| Compound | Symmetry | Method | Remark | Highest optical phonon frequency at Γ [cm-1] |
|---|---|---|---|---|
| orthorhombic SrRu2O4 | #65 | ML-r2SCAN | without LO-TO splitting | 622 |
| tetragonal Fr2Sr2BiSb | #99 | ML-r2SCAN+rVV10 | without LO-TO splitting | 134 |
| tetragonal SrCa2Zn | #99 | ML-r2SCAN | without LO-TO splitting | 161 |
| monoclinic CuH8C4S6N2 | #14 | ML-r2SCAN+rVV10 | without LO-TO splitting | 3547 |
| triclinic Cu2ZrO3 | #2 | ML-r2SCAN | without LO-TO splitting | 726 |
| cubic Ca4Mn6O12S | #217 | ML-r2SCAN | without LO-TO splitting | 712 |
| Ga3AlO3 | P63/mmc | ML-r2SCAN | without LO-TO splitting | 718 |
| Mn3Pt4Al | I-42m | ML-r2SCAN | without LO-TO splitting | 293 |
| monoclinic Ba3Ca3Sc2O9 | #8 | ML-r2SCAN+U | without LO-TO splitting | 616 |
| triclinic ZnSb2F12 | #2 | ML-r2SCAN+U+rVV10 | without LO-TO splitting | 704 |
| monoclinic Mg6SeS5 | #12 | ML-r2SCAN | without LO-TO splitting | 351 |
| monoclinic SrTiO3 | #15 | ML-r2SCAN | without LO-TO splitting | 879 |